## P63mc InN(11-20) on Ia-3 Pr2O3(110)
ML-r2SCAN+rVV10 results
remark: this method failed a lab check
work of separation: 1.30 J/m²

## Fm-3m LaN(100) on I4/mcm CuAl2(211)
ML-r2SCAN+rVV10 results
remark: this method failed a lab check
work of separation: 1.79 J/m²